Provenance: each value below was estimated by a machine-learned model emulating the named method, and none was calculated or measured. Some random noise has been added.

Property: neutral binding energy (referenced to the two isolated neutral defects, positive if pairing is favoured); system: the first-neighbour pair formed by Ca on the W sublattice and an empty Se lattice site in monolayer WSe2; ML-predicted HSE06 value: 1.6 eV.
Checked the ML-predicted r2SCAN+rVV10 work of separation after relaxation for Au(001) deposited over 10.2 atoms/nm² of Cl on TaB(101) (CrB structure) (remark: this method has passed no lab check, and failed one on pairs that react) and got 0.5 J/m².
For the pair binding strength (energy by which the neutral pair lies below its separate neutral constituents) of the nearest-neighbour pair of the Si-on-Ge substitution and vanadium at an interstitial site in germanium, ML-predicted HSE06 yields 0.4 eV.
What does ML-predicted HSE06 give for the binding energy (drop in energy from two distant neutral defects to one neutral pair) of the 1NN complex of Ag occupying one Si site with Zr at an interstitial site in SiGe, ordered as zinc blende (the real alloy is random)? 2.6 eV.
For a system consisting of W(110) in contact with B-ended CuAl2-type Mo2B(001) across an interface containing O at a coverage of 1/4 ML (remark: not checked against measurements), the ML-predicted r2SCAN relaxed film-substrate work of separation is 3.3 J/m².
Method: ML-predicted HSE06; property: interstitial-to-cluster binding energy; structure: Cl at an interstitial site held at the vacancy-dopant cluster In4V in silicon (remark: all defects neutral); value: 3.9 eV.
Property: relaxed separation work; system: In(101) on N-ended ε-Fe2N-type Ta2N(-12-11) with 3/4 ML of S where the two meet (remark: not checked against measurements); ML-predicted r2SCAN value: 0.01 J/m².
Note that the ML-predicted HSE06 binding energy (cost of moving the two defects far apart, all species neutral) for the Nb interstitial and Ti at a site normally held by Zr side by side in ZrSiO4 is about 2.27 eV.
